Surrogate-model predictions

According to estimated r2SCAN+rVV10, Co2Si-type Ni₂Ge(100) on top of orthorhombic NiGe(101) has a work of separation of 2.79 J/m².

At the estimated r2SCAN+rVV10 level, CsCl-type TiTc(110) on top of SiO₂(100) [P4₁2₁2] (remark: this method failed a lab check: work of separation) shows a work of separation of 2.6 J/m².

According to estimated r2SCAN+rVV10, SiO₂(101) [I4̄2d] on top of rhombohedral KErTe₂(101̄4) has a work of separation of 1.67 J/m².

At the estimated r2SCAN+rVV10 level, tetragonal Hf₂Si(211) on top of C49 ZrSi₂(021) shows a work of separation of 3.21 J/m².

At the estimated r2SCAN+rVV10 level, cubic ZrB₁₂(100) on top of cubic ZrRu(100) shows a work of separation of 4.3 J/m².

According to estimated r2SCAN+rVV10, cubic ScPt(111) on top of cubic MgAu(111) has a work of separation of 2.95 J/m².

At the estimated r2SCAN+rVV10 level, rutile-type IrO₂(100) on top of cubic TiW(111) [bcc (111)] shows a work of separation of 6.76 J/m².

At the estimated r2SCAN+rVV10 level, ZrO₂(111) (baddeleyite structure) with a Sn(100) overlayer (remark: this method failed a lab check: a work of adhesion's change between two substrates) shows a work of separation of 0.46 J/m².

According to estimated r2SCAN+rVV10, tetragonal TiAl(001) on top of tetragonal AgAlS₂(101) (remark: this method failed a lab check: work of separation) has a work of separation of 3.05 J/m².

According to estimated r2SCAN+rVV10, tetragonal Nb₄O₅(100) on top of orthorhombic CrSBr(001) (remark: this method failed a lab check: work of separation) has a work of separation of 0.57 J/m².

According to estimated r2SCAN+rVV10, Pm-3n V3Sb(100) on Fm-3m ScS(100) has a work of separation of 1.72 J/m².

According to estimated r2SCAN+rVV10, P-3m1 La2O3(0001) on I4/mcm KN3(100) has a work of separation of 0.68 J/m².

At the estimated r2SCAN+rVV10 level, tetragonal Mo₅Si₃(100) on top of orthorhombic CrB(021) shows a work of separation of 5.94 J/m².

At the estimated r2SCAN+rVV10 level, FeB-type ZrGe(001) on top of orthorhombic RbO(001) (remark: this method failed a lab check: work of separation) shows a work of separation of 0.33 J/m².

According to estimated r2SCAN+rVV10, SiO₂(0001) (quartz structure) with a Mg(0001) overlayer (remark: this method failed a lab check: a work of adhesion's change between two substrates) has a work of separation of 0.19 J/m².

At the estimated r2SCAN+rVV10 level, I4/mmm HfH2(101) on I41/amd LuPO4(110) (remark: this method failed a lab check: work of separation) shows a work of separation of 1.09 J/m².

At the estimated r2SCAN+rVV10 level, rhombohedral CaUO₄(011̄2) on top of orthorhombic CuSbS₂(001) shows a work of separation of 0.67 J/m².

At the estimated r2SCAN+rVV10 level, PdSi(011) (MnP structure) with a NiAl(110) overlayer (remark: this method has passed no lab check, and failed one on pairs that react) shows a work of separation of 2.49 J/m².

At the estimated r2SCAN+rVV10 level, Ru(0001) on Sr2TiO4(001) (K2NiF4 structure) (remark: this method failed a lab check: a work of adhesion's change between two substrates) shows a work of separation of 1.01 J/m².

According to estimated r2SCAN+rVV10, P63/mmc Ti2GaN(0001) on Immm Na2PtO2(011) (remark: this method failed a lab check: work of separation) has a work of separation of 0.89 J/m².

According to estimated r2SCAN+rVV10, cubic CsPbCl₃(100) on top of rhombohedral MoS₂(0001) has a work of separation of 0.29 J/m².

At the estimated r2SCAN+rVV10 level, tetragonal InGaAs₂(100) [zincblende (110)] on top of orthorhombic NiFe₂O₄(100) [spinel (110)] shows a work of separation of 1.48 J/m².

At the estimated r2SCAN+rVV10 level, hexagonal Si₃N₄(101̄0) on top of cubic TlBr(110) shows a work of separation of 1.02 J/m².

According to estimated r2SCAN+rVV10, cubic Ca(111) on top of trigonal CaMg₂As₂(101̄1) (remark: this method failed a lab check: work of separation) has a work of separation of 0.8 J/m².